Estimates, from a fitted model

# ML-estimated characteristic Debye temperature [K]; ML-estimated room-temperature thermal conductivity [W/(m K)]; ML-estimated rigidity [gigapascals]; ML-estimated coefficient of thermal expansion [10⁻⁶/K]; ML-estimated melting temperature [K]
GdCrGe3 is 274, 4.44, 56, 14.2, 1331
Cs2RhS8 (cesium rhodium sulfide) is 183, 1.24, 9, 26.1, 815
BaFe2Te2O is 198, 1.52, 20, 13.9, 1387
Ca2AlSnN (calcium aluminum tin nitride) is 373, 8.4, 41, 15.1, 1424
MgP3 (magnesium phosphide) is 415, 5.1, 37, 7.8, 1279
Pb0.1Si0.9Se0.1S0.9 is 283, 1.41, 19, 10.3, 1055
intermetallic Ce3Sn2 is 188, 1.22, 27, 14.4, 1726
Re2SiO9 is 280, 4.32, 24, 16.3, 867
LuRu4P2 (lutetium ruthenium phosphide) is 355, 11.0, 90, 9.7, 2016
Na2Pd3O3 (sodium palladium oxide) is 322, 8.3, 37, 17.5, 1238
C2/c Li3OF is 806, 7.6, 62, 23.0, 1320
Im-3 YP12O4 is 353, 5.0, 23, 10.6, 980
intermetallic NdBe13 is 902, 45.6, 120, 8.5, 1973
F-43m GaFe2Ir is 307, 13.9, 67, 11.2, 1654
Yb12YCuAs9P is 232, 1.49, 39, 13.8, 1819
YPIr is 285, 6.9, 69, 9.4, 2148